Rough figures, taken from calculations and perturbed at random.

Going by approximate hybrid DFT (HSE06), the dopant energy at the interface relative to that in bulk In0.5Ga0.5P for the In0.5Al0.5P/In0.5Ga0.5P(001) heterojunction with an interfacial N_P defect (1.55×10¹⁴ per cm²) should be -0.58 eV.
Turning to the Al0.5Ga0.5As/GaAs(001) heterojunction with an interfacial Cu interstitial (1.56×10¹⁴ per cm²), the approximate hybrid DFT (HSE06) dopant energy at the interface relative to that in bulk Al0.5Ga0.5As amounts to 0.03 eV.
In the case of Te in place of Ge or Si at the interface of Si0.5Ge0.5 on Si(111) (1.95×10¹⁴ per cm²) (remark: the alloy is an ordered stand-in), the segregation energy from bulk Si from approximate hybrid DFT (HSE06) is -0.08 eV.
Property: segregation energy from bulk Si; system: selenium substituted for germanium or silicon at the interface of Si0.5Ge0.5 grown on Si(111) (1.95×10¹⁴ per cm²) (remark: the alloy is an ordered stand-in); approximate DFT (r2SCAN) value: 0.0 eV.
For Ge substituting for Al, Ga or In at the In0.5Al0.5P/In0.5Ga0.5P(001) interface (1.55×10¹⁴ per cm²), the dopant energy at the interface relative to that in bulk In0.5Al0.5P expected from approximate DFT (r2SCAN) is about 0.02 eV.
Within the approximate DFT (r2SCAN) approximation, the dopant energy at the interface relative to that in bulk Si0.75Ge0.25 for gallium substituted for germanium or silicon at the interface of Si0.75Ge0.25 grown on Si(001) (0.84×10¹⁴ per cm²) (remark: the alloy is an ordered stand-in) takes the value about 0.15 eV.
Entry for gallium substituted for germanium or silicon at the interface of Si0.75Ge0.25 grown on Si(001) (0.84×10¹⁴ per cm²) (remark: the alloy is an ordered stand-in): approximate DFT (r2SCAN) dopant energy at the interface relative to that in bulk Si0.75Ge0.25 = about 0.01 eV.
As for the H interstitial at the interface between GaAs and the Ge(001) substrate (1.55×10¹⁴ per cm²) (remark: another sort of site lies lower), the segregation energy from bulk Ge with approximate DFT (r2SCAN) comes out at about -0.2 eV.
With exchange and correlation described by approximate DFT (r2SCAN), the dopant energy at the interface relative to that in bulk GaAs for P in place of As at the interface of Al0.25Ga0.75As on GaAs(001) (1.56×10¹⁴ per cm²) is -0.03 eV.
Estimated dopant energy at the interface relative to that in bulk AlAs for the AlAs/GaAs(001) heterojunction with an interfacial Bi_As defect (1.56×10¹⁴ per cm²) (approximate hybrid DFT (HSE06)): -0.33 eV.
When the Br interstitial at the interface between Si0.5Ge0.5 and the Si(110) substrate (0.6×10¹⁴ per cm²) (remark: another sort of site lies lower; the alloy is an ordered stand-in) is treated with approximate DFT (r2SCAN), the dopant energy at the interface relative to that in bulk Si0.5Ge0.5 is about 0.07 eV.
The table lists the approximate hybrid DFT (HSE06) segregation energy from bulk Si for tin substituted for germanium or silicon at the interface of Si0.75Ge0.25 grown on Si(001) (1.69×10¹⁴ per cm²) (remark: the alloy is an ordered stand-in) as about 0.05 eV.
The approximate DFT (r2SCAN) dopant energy at the interface relative to that in bulk In0.5Ga0.5As for the In0.5Ga0.5As/InP(001) heterojunction with an interfacial F interstitial (0.72×10¹⁴ per cm²) is -0.32 eV.
Here the dopant energy at the interface relative to that in bulk In0.5Al0.5As for interfacial Se occupying As or P lattice sites in the In0.5Al0.5As/InP(001) heterostructure (1.43×10¹⁴ per cm²) is given by approximate DFT (r2SCAN) as about -0.1 eV.
The predicted dopant energy at the interface relative to that in bulk In0.5Ga0.5As for the In0.5Ga0.5As/InP(001) heterojunction with an interfacial Cl interstitial (1.43×10¹⁴ per cm²) (remark: a nearly equal site gives another shift), using approximate DFT (r2SCAN), is about 0.17 eV.
For reference, the approximate DFT (r2SCAN) dopant energy at the interface relative to that in bulk In0.5Ga0.5As for interfacial S occupying As or P lattice sites in the In0.5Ga0.5As/InP(001) heterostructure (1.43×10¹⁴ per cm²) is -0.14 eV.
